formula	symmetry	case	theory	remark	result
Fe2HgGeTe3Se	Cm, monoclinic	In_Hg defect	ML-r2SCAN+rVV10 with HSE06 band edges	further charges may be stable	(0/-1) thermodynamic transition level above the valence band edge 0.80 eV
HfSiO4 (100)/Na (110) interface	-	-	ML-r2SCAN+rVV10	this method failed a lab check	work of separation 0.67 J/m²
Fe2AgBe	P4/nmm, tetragonal	-	ML-r2SCAN, quasi-harmonic to first order	-	r²SCAN orientation-averaged coefficient of linear thermal expansion at room temperature 13.7 ppm/°C
P6/mmm NbAu2 (10-10) grown on C2/m Ga4GeO8 (001)	-	-	ML-r2SCAN+rVV10	this method failed a lab check	work of separation 2.93 J/m²
Ag3RhF8	C222	-	ML-r2SCAN meta-GGA	-	shear modulus of elasticity 8.3 GPa
La3Al2RhO9	P-3m1, trigonal	Cl_O defect	ML-HSE06 hybrid DFT	further charges may be stable	(+1/0) thermodynamic transition level above the valence band edge 2.88 eV
crystalline W3Rh/HfO2 gate stack	-	-	ML-r2SCAN meta-GGA	a learned potential made the glass	rigid work of separation 2.88 J/m²
amorphous Ge-Te-Sb (31 at.% Te and 24 at.% Sb, balance Ge)	-	-	ML-r2SCAN+rVV10	a learned potential made the glass	dens. 5.65 g/cm^3
Mn(SO4)F	P-1	at 300 K	ML-r2SCAN+U	-	lattice thermal conductivity κ_pure of isotopically pure material 3.3 W/(m K)
amorphous germanium zirconium tantalum silicon oxide (Ge0.41Zr0.28Ta0.25Si0.06O2.125)	-	-	ML-r2SCAN+rVV10	a learned potential made the glass	dens. 5.22 g/cm^3
amorphous Ti51Si28Zr21 oxide	-	-	ML-r2SCAN+rVV10	a learned potential made the glass	formation energy relative to the pure elements -3.26 eV atom⁻¹
Pbam Bi2Al4O9 (010) with a R-3c GaBO3 (10-14) overlayer	-	-	ML-r2SCAN+rVV10 with HSE06 band edges	-	VBM of the film relative to the substrate -1.65 eV
CdTlSb	Pnma, orthorhombic	-	ML-r2SCAN meta-GGA	-	predicted bandgap 0.16 eV
Bi2MnHfS6	C2/m, monoclinic	-	ML-HSE06 hybrid DFT	-	high-frequency dielectric constant 9.0
Zr2CTe	R-3m, rhombohedral	-	ML-r2SCAN meta-GGA	-	bulk modulus B 140 GPa
ScPd2Ga/Si (110) Schottky junction, with Se segregation	-	-	ML-r2SCAN meta-GGA	-	interfacial energy γ 0.28 J/m²